About these data: all values are estimated by a machine-learned model of the named method and are neither calculated nor measured. Some random noise has been added.

The value we adopt for the ML-predicted hybrid DFT (HSE06) Eb (neutral pair from neutral constituents, energy cost of separating the pair) of interstitial N next to interstitial W in BN (F-43m) is about 4.94 eV.
This section concerns the Na(110)/B-ended MoB2(0001) (rhombohedral MoB2 structure) interface after the addition of 8.5 atoms/nm² of boron (remark: this method has passed no lab check, and failed one on pairs that react), whose relaxed separation energy per unit area in ML-predicted r²SCAN+rVV10 is about 1.80 J m⁻².
In this work, the trapping energy (energy released when the neutral cluster binds one more neutral interstitial) for one chlorine atom in an interstitial position attached to a cluster of two Ge substituted next to a vacancy in diamond cubic Si (Fd-3m) at the ML-predicted hybrid DFT (HSE06) level is 3.9 eV.
Within the ML-predicted DFT (r2SCAN) approximation, the separation energy per unit area (after relaxation, impurity kept on the side that minimizes the energy) for a layer of Au(111) on a substrate of B-ended W2B(001) (CuAl2 structure) with 7.6e14 atoms/cm² of chromium sandwiched between them (remark: not checked against measurements) takes the value about 2.6 J m⁻².
Property: film-substrate work of separation (including relaxation, with the impurity remaining on the surface where it is more stable); system: NiSi(210) (MnP structure) covered first with 7.1 atoms/nm² of oxygen and then with Bi(0001) (remark: not checked against measurements); ML-predicted DFT (r2SCAN) value: 0.4 J m⁻².
In the ML-predicted DFT (r2SCAN) description of an extra chromium atom between lattice sites at the interface that Ge(001) forms with amorphous Al2Si2O7 (remark: an idealized interface; a learned potential made the glass), the dopant segregation energy is -1.4 eV.
Question: For Au(001) bonded to LiTaO3(10-10) (lithium niobate structure) with aluminum impurities at 1.3e15 cm⁻² in between (remark: not checked against measurements), what is the work of separation after relaxation in ML-predicted DFT (r2SCAN)? Answer: about 1.1 J m⁻².
